These calculated values have been blurred a little, so none is exact.

For a vacancy–nitrogen defect pair (Vac_Al–N_O) in theta-alumina (remark: N_O–v_Al can rearrange into a lower defect), the metastable transition level below conduction band (0/-1) at the approximate HSE level of theory is about 3.5 eV.
Within the approximate HSE approximation, the metastable transition level below conduction band (0/-1) for fluorine substituting for tellurium in zinc-blende cadmium telluride takes the value about 0.47 eV.
The entry for a silicon–nitrogen defect pair (Si_Zr–N_O) in baddeleyite (zirconia) records the approximate HSE metastable transition level below conduction band (+2/+1) as about 2.10 eV.
Approximate HSE | an oxygen–tantalum defect pair (O_i–Ta_Hf) in ordered Hf0.5Zr0.5O2 (Pc, chemically ordered alloy) | metastable transition level below conduction band (-5/-6) | about -0.03 eV
The short answer is that the approximate HSE metastable transition level below conduction band (-1/-2) for Hf on Si's site next to S on O's site in α-quartz SiO2 (P3221) (remark: some electrons of Hf_Si–S_O(-2) may be the host's own; the host may rearrange around Hf_Si–S_O(-2)) is about 0.59 eV.
For the metastable transition level below conduction band (+4/+3) of an yttrium–carbon defect pair (Y_Zr–C_O) in monoclinic zirconia, approximate HSE yields about 3.2 eV.
The approximate HSE prediction for the metastable transition level below conduction band (+1/0) of interstitial hydrogen in sinoite (disilicon dinitride oxide) is 1.42 eV.
Note that the approximate HSE metastable transition level below conduction band (-1/-2) for an oxygen–aluminum defect pair (O_i–Al_Ga) in β-gallium oxide (C2/m) is 1.2 eV.
For the metastable transition level below conduction band (0/-1) for an oxygen–carbon defect pair (O_N–C_N) in sinoite (disilicon dinitride oxide) (remark: C_N–O_N(0) has rearranged away from the named sites), the approximate HSE value is about 1.0 eV.
Q: What is the approximate HSE metastable transition level below conduction band (+3/+2) for nitrogen substituting for oxygen in wurtzite zinc oxide (remark: the host may rearrange around N_O(+3))? A: 1.81 eV.
Here the metastable transition level below conduction band (-2/-3) for a fluorine–beryllium defect pair (F_i–Be_Si) in 4H-silicon carbide (remark: Be_Si–F_i can rearrange into a lower defect) is given by approximate HSE as 1.0 eV.
